Approximate values from a learned model for materials that may not exist (not first-principles results).

Calculations on GeSeS (Pc) with ML-DD-RSH-CAM with spin-orbit coupling yield a predicted electronic band gap of 3.27 eV. Calculations on Ca(SeCN)2 (C2/c) with ML-hybrid DFT (HSE06) yield a predicted electronic band gap of 4.13 eV. With ML-hybrid DFT (HSE06), we obtain for Y7AlNb8O32 (P1) a predicted electronic band gap of 5.09 eV. Calculations on Si12H14ZnN4O10 (P-1) with ML-hybrid DFT (HSE06) yield a predicted electronic band gap of 4.94 eV. Calculations on RbCoPuS3 (Cmcm) with ML-hybrid DFT (HSE06) yield a predicted electronic band gap of 1.01 eV. With ML-hybrid DFT (HSE06), we obtain for BeAl2TiO6 (Pnma) a predicted electronic band gap of 5.03 eV. With ML-hybrid DFT (HSE06), we obtain for Rb15Ag5Te4Se6 (P3m1) a predicted electronic band gap of 2.07 eV. Calculations on LiCa2InGe2 (Pnma) with ML-hybrid DFT (HSE06) yield a predicted electronic band gap of 0.17 eV. Calculations on SrBeZnO3 (P-1) with ML-G0W0 with spin-orbit coupling yield a predicted electronic band gap of 5.51 eV. Calculations on Mg2Zn42Ni6Sn (P4/mmm) with ML-hybrid DFT (HSE06) yield a predicted electronic band gap of 0.00 eV. Calculations on Rb3NaNb4(PO4)8 (P1) with ML-hybrid DFT (HSE06) yield a predicted electronic band gap of 4.49 eV. Calculations on Ga2S2BrCl (Cm) with ML-hybrid DFT (HSE06) yield a predicted electronic band gap of 3.37 eV. Calculations on Y4CAuS2 (P2/m) with ML-hybrid DFT (HSE06) yield a predicted electronic band gap of 0.00 eV. Calculations on Ba2ZnZr2OS6 (C2/m) with an ML model of an optimally tuned hybrid with spin-orbit coupling yield a predicted electronic band gap of 2.46 eV. Calculations on FeAl2Te (P4/nmm) with ML-hybrid DFT (HSE06) yield a predicted electronic band gap of 0.00 eV. Calculations on TlPt2Cl6 (C2/m) with ML-hybrid DFT (HSE06) yield a predicted electronic band gap of 1.50 eV. Calculations on Cu2InGaSe4 (Pmn2_1) with ML-hybrid DFT (HSE06) yield a predicted electronic band gap of 0.96 eV. With ML-hybrid DFT (HSE06), we obtain for CAsOF7 (P-1) a predicted electronic band gap of 7.61 eV. With ML-hybrid DFT (HSE06), we obtain for La5IrAs4 (I4/m) a predicted electronic band gap of 0.61 eV. With ML-hybrid DFT (HSE06), we obtain for TlHBr2 (P312) a predicted electronic band gap of 3.75 eV. Calculations on In5SnBi3 (P-43m) with ML-hybrid DFT (HSE06) yield a predicted electronic band gap of 0.00 eV. Calculations on CsBeBr3 (Pm-3m) with ML-hybrid DFT (HSE06) yield a predicted electronic band gap of 4.84 eV. With ML-hybrid DFT (HSE06), we obtain for Pm8Cr4S3O21 (I4_1md) (remark: 4f levels left out) a predicted electronic band gap of 2.31 eV. With an ML model of an optimally tuned hybrid, we obtain for Sn2Si5O12 (I-42m) a predicted electronic band gap of 6.35 eV.